FIrSn2 (space group #71), point defect V_Ir^0, Ir-rich limit by ML-r²SCAN -> formation energy 1.76 eV
Ag3Fr4F10 (space group #139) by ML-r²SCAN -> ΔHf -2.12 eV/atom
Sr3Np2O7 (space group I4/mmm) by ML-HSE06 -> estimated energy gap 2.78 eV
amorphous Ta–Sr–O–N (20.7 at.% Ta, 18.4 at.% Sr, 42.7 at.% O and 18.3 at.% N) by ML-r2SCAN+rVV10 (remark: a learned potential made the glass) -> dens. 6.64 g/cm3
amorphous Nb–Ta–Si–O (14 at.% Nb, 11.4 at.% Ta, 3.8 at.% Si and 70.9 at.% O) by ML-r2SCAN+rVV10 (remark: a learned potential made the glass) -> dens. 5.14 g/cm3
amorphous Al–Hf–Ba–O (29 at.% Al, 6 at.% Hf, 4.8 at.% Ba and 60.2 at.% O) by ML-r2SCAN+rVV10 (remark: a learned potential made the glass) -> dens. 4.57 g/cm3
Sr11SiSb6O5 (space group #2), Sr diffusion via vacancies, ion charge: 2, path: the easiest by ML-r2SCAN+rVV10 on a learned potential's paths -> activation energy for migration 0.92 eV
Al5P3S3 (space group #24), (010) slab by ML-r2SCAN+rVV10 -> surface formation energy 0.96 J m⁻²
La2CdO4 (space group P-4m2) by ML-r2SCAN+U (remark: without LO-TO splitting) -> highest optical phonon frequency at Γ 535 1/cm
Hf2MnSrN4 (space group #12) by ML-HSE06 -> estimated energy gap 1.19 eV
SiO2 (space group P3221), F on O's site by ML-r²SCAN (remark: further charges may be stable) -> (0/+1) charge transition level above the VBM 4.91 eV
ZnMgTeSe (space group #2) by ML-r²SCAN -> high-frequency dielectric constant ε∞ 5.62
Bi8ZrPd7Y8 (space group #216), (110) slab by ML-r²SCAN -> surface formation energy 1.08 J m⁻²
La(111)/Sr-ended orthorhombic perovskite-type SrHfO3(010) stack by ML-r2SCAN+rVV10 with HSE06 band edges -> Schottky barrier height for electrons 1.15 eV
TlBiTe2 (space group R-3m) by ML-r2SCAN+rVV10 -> isotropic average of the lattice thermal conductivity tensor at room temperature without isotopic disorder (phonon Boltzmann equation, r2SCAN meta-GGA) 0.99 W/(m K)
GaAs/Al0.0625Ga0.9375As0.4375Sb0.5625 interface on a (001) In0.8125Ga0.1875As0.3125P0.6875 substrate by ML-HSE06 with spin–orbit coupling (remark: this method failed a lab check) -> hole barrier from GaAs into Al0.0625Ga0.9375As0.4375Sb0.5625 -0.28 eV
BaP2F12 (space group #1), point defect Si_P by ML-HSE06 (remark: further charges may be stable) -> (0/+1) charge transition level above the VBM 1.46 eV
TiMnK2S4 (space group #70) by ML-r2SCAN+rVV10 -> compression modulus 23.8 GPa
TiBaO3 (space group #140), (100) slab by ML-RPBE -> Ead of H using RPBE 0.27 eV
amorphous Si–Nb–Zr–Ti–O (17.06 at.% Si, 10.43 at.% Nb, 3.16 at.% Zr, 0.95 at.% Ti and 68.4 at.% O) by ML-r2SCAN with HSE06's shift (remark: a learned potential made the glass; this method failed a lab check) -> estimated optical band gap (Tauc) 4.65 eV
Ca28Al14V2Ni5Pt12 (space group Cmc21) by ML-r²SCAN -> estimated energy gap 0.00 eV
In4CdAs4Se (space group #160), point defect V_Se^0, Se-rich limit by ML-r2SCAN+rVV10 -> formation energy 2.79 eV
Hg3ZrS2Cl6 (space group P21/c) by ML-r2SCAN+rVV10 -> ΔHf -1.26 eV/atom
4H-SiC with an a-Be0.5Ge0.5O1.29N0.14 overlayer by ML-r2SCAN with hybrid band edges (remark: a learned potential made the glass; this method failed a lab check) -> electron barrier from 4H-SiC into Be0.5Ge0.5O1.29N0.14 0.36 eV
Mo3WO4S4 (space group #156) by ML-r2SCAN and r2SCAN+rVV10 -> static dielectric constant 11.3
Ag3Nb10Na2O30 (space group #5) by ML-HSE06 -> high-frequency dielectric constant ε∞ 5.99
BaNbO3 (space group Pm-3m), (210) surface by ML-r²SCAN -> workfunction 2.11 eV
InP0.375As0.625/Zn0.125Mg0.875S0.75Te0.25 interface on a (001) InP substrate by ML-HSE06 with spin–orbit coupling (remark: this method failed a lab check) -> electron barrier from InAs0.625P0.375 into Zn0.125Mg0.875S0.75Te0.25 1.13 eV
Hf3Fe3Ga7O21 (space group #8) by ML-r2SCAN+U -> hole eff. mass 6.9 m0
C9H16Cl2NO8Pr (space group #2) by ML-r2SCAN+rVV10 -> hole eff. mass 9.3 m0
AlLaSrGeO6 (space group #2) by ML-r²SCAN -> estimated energy gap 4.30 eV
TiN(001)/HfO2(101) (tetragonal zirconia type) stack by ML-r2SCAN+rVV10 with HSE06 band edges -> Schottky barrier height for electrons 1.64 eV